Machine-learning estimates, not calculations

| crystal | functional | remark | work of separation [J/m²] |
|---|---|---|---|
| AlGaN2(100) [Pmc2_1] [wurtzite (11-20)] with a NbIr3(110) [Pm-3m] overlayer | ML-r2SCAN+rVV10 | this method failed a lab check: work of separation | 2.8 |
| P63/mmc Pt2B(0001) on P4/mbm Nb3B2(110) | ML-r2SCAN+rVV10 | - | 4.7 |
| LaAlO3(11-20) [R-3c] with a LiAlSi(110) [F-43m] overlayer | ML-r2SCAN+rVV10 | - | 1.6 |
| HfN(100) [Fm-3m] with a Hf3AlN(010) [Cmcm] overlayer | ML-r2SCAN+rVV10 | - | 2.8 |
| Pb(111)/C49-type ZrSi2(001) interface | ML-r2SCAN+rVV10 | this method has passed no lab check, and failed one on pairs that react | 1.2 |
| Fm-3m TiN(100) on P-3m1 TiS2(0001) | ML-r2SCAN+rVV10 | this method failed a lab check: work of separation | 1.4 |
| MgO(100) [Fm-3m] with a CaCO3(10-14) [R-3c] overlayer | ML-r2SCAN+rVV10 | - | 0.7 |
| P-3m1 ZrS2(0001) on I4/mmm Rb2CaH4(001) | ML-r2SCAN+rVV10 | - | 0.2 |